AgNbO(SeO3)2 (Cm) | ML-r²SCAN+rVV10 | formation energy -1.41 eV per atom
PtS2 monolayer supported on Al(111) | ML-r²SCAN+rVV10 | unrelaxed work of separation 0.77 J/m²
LuHf3Be4Ge4 (P-6m2) | ML-GGA-PBEsol | shear modulus 109 GPa
H20C11N4O5 (P-1) | ML-r²SCAN+rVV10 | formation energy -0.39 eV per atom